Output of a DFT surrogate for real and hypothetical materials:

1. interface of β-Ga1.5In0.5O3 with β-Ga1.75In0.25O3 on a (001) β-Al0.5Ga1.5O3 substrate: an ML model of a dielectric-dependent hybrid + spin-orbit coupling (remark: this method failed a lab check) ΔEc (second layer relative to the first layer) 0.20 eV